{"formula": "GaAs/AlSb on GaSb(001)", "xc": "ML-HSE06 with spin–orbit coupling", "remark": "this method failed a lab check", "hole barrier from GaAs into AlSb [eV]": 0.16}
{"formula": "In0.4375Ga0.5625P/ZnTe on InAs(110)", "xc": "ML-HSE06 with spin–orbit coupling", "remark": "this method failed a lab check", "hole barrier from In0.4375Ga0.5625P into ZnTe [eV]": 0.00}